Estimates, from a fitted model

# ML-estimated thermal expansion coefficient α [10⁻⁶/K]; ML-estimated atomic volume [Å^3]; ML-estimated rigidity modulus [GPa]
Ge4Hf9O27Zn: 5.2 10.98 82
CCaS3 (Pnma): 21 20.8 16.0
CuY2: 15 25.3 17.6
Ba0.25Sr0.75S: 14 28.6 31.7
CuCoS2: 9 16.05 36.1
BCTa2: 6.0 11.25 204
Be2Si: 7.5 11.67 107
CuO12Pb4Y2: 8 13.96 46.8
Sc2P3Na11O13: 22 13.03 32.6
Sc0.87V0.13PbO3: 9 13.67 49.2
Ga2O5Si (Pnnm): 7.3 11.38 75
Ni0.66OZn0.34: 11 9.46 77
As0.26P0.74 (Cmce): 8 20.0 22.7
Ta0.65Mo0.35N1.03 (Fm-3m): 6.8 10.39 170
Cl4Sn: 29 31.7 4.60
In2V0.99Cr0.01O5: 10 11.64 70
Te0.87Se0.13: 26 32.6 15.6
B2In: 11 11.37 72
B3Cu4O10Y: 7.6 10.64 47.0
Bi3O6Tl: 14 16.41 30.5
Sm0.2Ca0.8 (P63/mmc): 20 42.5 9.2
Dy4O12Sn3: 8 12.73 89
FK2: 44 32.4 4.77
BaAgI3O9: 24 16.90 16.3